Machine-learning estimates, not calculations

Within surrogate r2SCAN+rVV10, Fm-3m Ir(100) on I4/mcm CuAl2(101) is found to have a work of separation (WoS) of 5.3 J/m2. I4/mmm HfH2(101) on Im-3m Ta(110) was studied in surrogate r2SCAN+rVV10, where its work of separation (WoS) equals 3.8 J/m2. rhombohedral KPrO2 (10-14) on tetragonal BaO2 (001) was studied in surrogate r2SCAN+rVV10, where its work of separation (WoS) equals 1 J/m2. Within surrogate r2SCAN+rVV10, CrB-type TaB (111) on rutile RuO2 (110) is found to have a work of separation (WoS) of 3.7 J/m2. Within surrogate r2SCAN+rVV10, Pm-3m CuAu3(110) on Cmmm Ta5B6(010) is found to have a work of separation (WoS) of 3.4 J/m2. Pbcn Mo2C(010) on Fm-3m Cu(110) was studied in surrogate r2SCAN+rVV10, where its work of separation (WoS) equals 3.5 J/m2. tetragonal TiAlN2 (110) [rock salt (100)] on orthorhombic BaMgF4 (010) was studied in surrogate r2SCAN+rVV10 (remark: this method failed a lab check: work of separation), where its work of separation (WoS) equals 0.6 J/m2. tetragonal CdSiAs2 (110) on rhombohedral NaTlO2 (10-14) was studied in surrogate r2SCAN+rVV10, where its work of separation (WoS) equals 0.4 J/m2. Within surrogate r2SCAN+rVV10, Fm-3m Ni(110) on Pnma GeS(001) (remark: this method failed a lab check: work of separation) is found to have a work of separation (WoS) of 2.6 J/m2. tetragonal Co2B (211) on tetragonal FePd (101) was studied in surrogate r2SCAN+rVV10, where its work of separation (WoS) equals 3.7 J/m2. Within surrogate r2SCAN+rVV10, P-3m1 ZrTe2(0001) on R-3m SrCN2(11-20) (remark: this method failed a lab check: work of separation) is found to have a work of separation (WoS) of 0.4 J/m2. bcc V (111) on tetragonal Sr4P2O (101) was studied in surrogate r2SCAN+rVV10 (remark: this method failed a lab check: work of separation), where its work of separation (WoS) equals 1.8 J/m2. orthorhombic SiS2 (110) on orthorhombic Sr2Sn (001) was studied in surrogate r2SCAN+rVV10, where its work of separation (WoS) equals 0.5 J/m2. hexagonal Hf (0001) on tetragonal TiGa3 (112) was studied in surrogate r2SCAN+rVV10, where its work of separation (WoS) equals 3.5 J/m2. monoclinic Pd7Se2 (10-1) on tetragonal Sr4P2O (001) was studied in surrogate r2SCAN+rVV10 (remark: this method failed a lab check: work of separation), where its work of separation (WoS) equals 1.9 J/m2. hexagonal WC (10-10) on fcc Ag (111) was studied in surrogate r2SCAN+rVV10, where its work of separation (WoS) equals 2.3 J/m2.